Estimated by a model fitted to DFT

HZO in No. 7, Sb_{Hf}–Fe_{i} complex, ordered arrangement of the alloy atoms by ML-estimated HSE06 → E_b (positive if bound) for Sb_{Hf}[−] + Fe_{i}[−] ⇌ (Sb_{Hf}–Fe_{i})[2−] 0.42 eV
InGaZnO4 in P2/m, Zr on In's site next to a vacancy of O, an ordered alloy by ML-predicted HSE06 → E_b (positive if bound) for Zr_{In}[+] + V_{O}[0] ⇌ (Zr_{In}–V_{O})[+] -0.33 eV
gallium phosphide in No. 216, C–vacancy pair moving on the Ga sublattice, zinc-blende, doubly negative by ML-HSE06 → migration barrier 2.93 eV
monoclinic hafnia, C_{O}–P_{Hf} complex by surrogate HSE06 → E_b (positive if bound) for C_{O}[2−] + P_{Hf}[+] ⇌ (C_{O}–P_{Hf})[−] 2.57 eV
4H-silicon carbide, Co_{C}–Mg_{Si} complex by ML-predicted HSE06 → E_b (positive if bound) for Co_{C}[+] + Mg_{Si}[2−] ⇌ (Co_{C}–Mg_{Si})[−] 2.07 eV
zinc-blende GaAs in F-43m, Br on As's site next to P on Ga's site by ML-estimated HSE06 (remark: shallow levels aren't counted) → ε(2+/0) − E_v 1.06 eV
yttria in No. 206, interstitial As (As_{i}) diffusion, bixbyite, net charge +5 by ML-predicted r2SCAN → migration barrier 2.15 eV
alpha-quartz silica in No. 154, Al_{Si}–O_{i} complex by ML-predicted HSE06 (remark: shallow levels aren't counted) → ε(+/0) − E_v 1.15 eV
wurtzite gallium nitride in No. 186, Ga_{N}–O_{i} complex by ML-HSE06 → E_b (positive if bound) for neutral pair from neutral constituents 1.76 eV
diamond cubic silicon in No. 227, S_{Si}–Mn_{i} complex by ML-HSE06 → E_b (positive if bound) for neutral pair from neutral constituents 1.5 eV
HfSiO4 in I41/amd, Ag on Si's site next to Be on Hf's site by ML-predicted HSE06 (remark: shallow levels aren't counted) → E_c − ε(2−/3−) 4.98 eV
α-aluminum oxide in No. 167, Hf_{Al}–Na_{i} complex by estimated HSE06 → E_b (positive if bound) for E_F at the VBM -0.3 eV
carbon in No. 227, interstitial Si (Si_{i}) diffusion, diamond-cubic, doubly negative by ML-predicted r2SCAN → migration barrier 4.21 eV
h-boron nitride in No. 194, Nb_{B}–Si_{N} complex by ML-predicted HSE06 → E_b (positive if bound) for Nb_{B}[2+] + Si_{N}[2+] ⇌ (Nb_{B}–Si_{N})[4+] 0.16 eV
calcium fluoride in No. 225, Zr_{Ca}–F_{i} complex by surrogate HSE06 → E_b (positive if bound) for Zr_{Ca}[2+] + F_{i}[−] ⇌ (Zr_{Ca}–F_{i})[+] 1.25 eV
α-quartz GeO2 in P3121, Hf on Ge's site next to La on Ge's site by estimated HSE06 → E_b (positive if bound) for E_F at the CBM 0.12 eV
rhombohedral LAO, Cu_{La}–O_{La} complex by estimated HSE06 (remark: shallow levels aren't counted) → ε(3+/2+) − E_v 0.57 eV
β-gallium(III) oxide in No. 12, F_{O}–Cr_{i} complex by ML-predicted HSE06 → E_b (positive if bound) for neutral pair from neutral constituents 0.17 eV
tin monoxide in No. 129, interstitial Pd (Pd_{i}) diffusion, tetragonal, doubly positive by ML-r2SCAN → migration barrier 0.96 eV
monoclinic zirconium dioxide, Mg_{Zr}–Ni_{i} complex by estimated HSE06 → E_b (positive if bound) for Mg_{Zr}[2−] + Ni_{i}[2+] ⇌ (Mg_{Zr}–Ni_{i})[0] 1.7 eV
β-silicon nitride, C_{N}–Sn_{Si} complex by ML-predicted HSE06 (remark: shallow levels aren't counted) → ε(−/3−) − E_v 4.9 eV
germanium in No. 227, Cd–vacancy pair moving on the Ge sublattice, diamond-cubic, doubly negative by ML-estimated HSE06 → migration barrier 1.3 eV
zincblende cadmium telluride in No. 216, Mn_{Cd}–Co_{i} complex by ML-estimated HSE06 → E_b (positive if bound) for Mn_{Cd}[0] + Co_{i}[2+] ⇌ (Mn_{Cd}–Co_{i})[2+] 0.36 eV
wurtzite AlN in P63mc, As on Al's site next to Mn on Al's site by ML-predicted HSE06 → E_b (positive if bound) for As_{Al}[−] + Mn_{Al}[−] ⇌ (As_{Al}–Mn_{Al})[2−] 0.1 eV
MgO in Fm-3m, C on Mg's site next to Li on Mg's site by ML-predicted HSE06 → E_b (positive if bound) for neutral pair from neutral constituents 4.65 eV
In2O3 in Ia-3, Hf migration by the interstitial mechanism, bixbyite, charge +2 by ML-predicted r2SCAN → migration barrier 1.94 eV
disilicon dinitride oxide in No. 36, interstitial Al (Al_{i}) diffusion, orthorhombic, singly negative by ML-r2SCAN → migration barrier 1.34 eV